Calculated results with some random noise added

Crystal, Space group, System, Theory, Remark, Result
monoclinic ZrO2, -, oxygen-site carbon adjacent to zirconium-site calcium, approximate HSE06, C_O(+6) may not be converged, "binding energy (C_O^6+ + Ca_Zr^2- ⇌ (C_O–Ca_Zr)^4+, positive means attraction) 3.37 eV"
zircon-type ZrSiO4, "I4_1/amd, no. 141", "Fe_i diffusion, charge state +3, unpaired electrons: 5", approximate HSE06, -, migration energy barrier along the [0 0 1] direction 0.27 eV
GaSb, F-43m, "B migration by the vacancy mechanism, zinc-blende, on Ga's site, paired with a vacancy of Ga, charge -3", approximate r2SCAN, -, 3D migration barrier 2.35 eV
sapphire (Al2O3), -, aluminum-site carbon adjacent to aluminum-site calcium, approximate HSE06, the host may rearrange around C_Al–Ca_Al(+2), transition level ε(2+/+) measured from the VBM 0.36 eV
tetragonal rutile SnO2, -, oxygen-site nitrogen adjacent to tin-site niobium, approximate HSE06, -, "binding energy (neutral pair from neutral constituents, positive means attraction) 1.38 eV"
ZnO, -, "Pd_i diffusion, charge state 0", approximate r2SCAN, -, 3D migration barrier 1.19 eV
InGaZnO4, "P2/m, no. 10", "gallium antisite on the zinc site adjacent to a zinc antisite on the gallium site, alloy with ordered site occupancy", approximate HSE06, -, transition level ε(+/0) measured down from the CBM 3.09 eV
α-quartz SiO2, "P3_221, no. 154", oxygen-site sulfur adjacent to oxygen-site sulfur, approximate HSE06, -, transition level ε(+/0) measured from the VBM 1.99 eV
zincblende BN, "F-43m, no. 216", "diffusion of nitrogen-site carbon via nitrogen vacancies, charge state 0", approximate r2SCAN, -, 3D migration barrier 7.09 eV
β-Si3N4, "P6_3/m, no. 176", "Ag_i diffusion, charge state +1", approximate HSE06, -, migration energy barrier along the [0 0 1] direction 0.51 eV
GaN, -, gallium-site boron adjacent to a gallium interstitial, approximate HSE06, B_Ga–Ga_i(+3) has rearranged away from the named sites, transition level ε(3+/+) measured from the VBM 2.05 eV
4H-SiC, "P6_3mc, no. 186", silicon-site arsenic adjacent to silicon-site beryllium, approximate HSE06, -, transition level ε(0/-) measured from the VBM 0.94 eV
bixbyite Y2O3, "Ia-3, no. 206", "Be_i diffusion, charge state +2", approximate r2SCAN, -, 3D migration barrier 2.19 eV
GaP, -, phosphorus-site oxygen adjacent to a gallium monovacancy, approximate HSE06, -, transition level ε(-/2-) measured from the VBM 1.41 eV
α-quartz GeO2, "P3_121, no. 152", "Ag_i diffusion, charge state +1", approximate r2SCAN, -, migration energy barrier along the [0 0 1] direction 0.54 eV
zircon-type HfSiO4, -, hafnium-site lanthanum adjacent to a silicon antisite on the hafnium site, approximate HSE06, -, transition level ε(0/-) measured from the VBM 1.21 eV
baddeleyite-type HfO2, -, hafnium-site lutetium adjacent to hafnium-site strontium, approximate HSE06, the host may rearrange around Lu_Hf–Sr_Hf(-1), transition level ε(-/3-) measured from the VBM 1.88 eV
rhombohedral LaAlO3, "R-3c, no. 167", "Ni_i diffusion, charge state +1, unpaired electrons: 1", approximate HSE06, -, 3D migration barrier 1.87 eV
zincblende SiGe, -, "silicon-site carbon adjacent to a silicon monovacancy, alloy with ordered site occupancy", approximate HSE06, C_Si–v_Si(0) can rearrange into a lower defect; C_Si–v_Si can rearrange into a lower defect, transition level ε(0/-) measured from the VBM 0.66 eV
GaAs, -, "diffusion of gallium-site scandium via gallium vacancies, charge state -3", approximate HSE06, -, 3D migration barrier 2.35 eV
cubic CaF2, -, calcium-site sodium adjacent to a fluorine monovacancy, approximate HSE06, -, "binding energy (Na_Ca^- + V_F^- ⇌ (Na_Ca–V_F)^2-, positive means attraction) -0.27 eV"
monoclinic Ga2O3, -, gallium-site beryllium adjacent to gallium-site magnesium, approximate HSE06, -, "binding energy (n-type limit, EF = Ec, positive means attraction) -0.56 eV"
C, Fd-3m, S on C's site next to interstitial C, approximate HSE06, the host may rearrange around S_C–C_i(-1), "binding energy (S_C^0 + C_i^- ⇌ (S_C–C_i)^-, positive means attraction) 5.64 eV"
AlN, -, aluminum-site magnesium adjacent to aluminum-site zirconium, approximate HSE06, -, "binding energy (neutral pair from neutral constituents, positive means attraction) 4.76 eV"
HfZrO4, Pc, "H migration by the interstitial mechanism, ordered ferroelectric, charge -1", approximate r2SCAN, -, migration energy barrier along the [0 0 1] direction 0.62 eV
CuAu-I ordered InGaAs2, "P-4m2, no. 115", "gallium-site beryllium adjacent to gallium-site silicon, alloy with ordered site occupancy", approximate HSE06, Be_Ga–Si_Ga(0) can rearrange into a lower defect, "binding energy (Be_Ga^- + Si_Ga^+ ⇌ (Be_Ga–Si_Ga)^0, positive means attraction) 0.66 eV"
hexagonal La2O3, "P-3m1, no. 164", "Zr_i diffusion, charge state +4", approximate r2SCAN, -, energy barrier for migration within the (0 0 1) plane 1.67 eV
Si, -, zinc on a lattice site adjacent to a silicon interstitial, approximate HSE06, Zn_Si–Si_i(0) has rearranged away from the named sites, "binding energy (Zn_Si^2- + Si_i^2+ ⇌ (Zn_Si–Si_i)^0, positive means attraction) 3.63 eV"
rutile (TiO2), -, titanium-site gallium adjacent to titanium-site magnesium, approximate HSE06, sensitive to the host's soft mode; Ga_Ti–Mg_Ti(0) may not be converged, "binding energy (Ga_Ti^0 + Mg_Ti^0 ⇌ (Ga_Ti–Mg_Ti)^0, positive means attraction) 0.37 eV"